Ca3CdSe4 in P-43m, Se vacancy by ML-r²SCAN with HSE06 band edges (remark: further charges may be stable) -> charge-state transition level (0/-) referenced to the VBM 3.26 eV
tetragonal O4SiZr in I41/a, oxygen-site phosphorus by ML-HSE06 (remark: further charges may be stable) -> charge-state transition level (0/-) referenced to the VBM 3.55 eV
orthorhombic GeVO3·H2O in Pnma, germanium-site aluminum by ML-r²SCAN+rVV10 with HSE06 band edges (remark: further charges may be stable) -> charge-state transition level (0/-) referenced to the VBM 1.83 eV
Mg5CdO6 in C2/m, N on O's site by ML-r²SCAN with HSE06 band edges (remark: further charges may be stable) -> charge-state transition level (0/-) referenced to the VBM 1.90 eV
monoclinic InNa3Se6Tm2 in C2/m, indium-site magnesium by ML-r²SCAN+rVV10 with HSE06 band edges (remark: further charges may be stable; 4f levels left out) -> charge-state transition level (0/-) referenced to the VBM 0.25 eV
Pt31AuS32 in Immm, Pt vacancy by ML-DD-RSH-CAM (remark: further charges may be stable) -> charge-state transition level (0/-) referenced to the VBM 0.36 eV
Sr2In2Sn3C2O6F8 in P-1, O vacancy by ML-DD-RSH-CAM (remark: further charges may be stable) -> charge-state transition level (0/-) referenced to the VBM 4.22 eV
monoclinic AgMg2S4Sc in Cm, antisite magnesium on the scandium sublattice by ML-DD-RSH-CAM (remark: further charges may be stable) -> charge-state transition level (0/-) referenced to the VBM 0.40 eV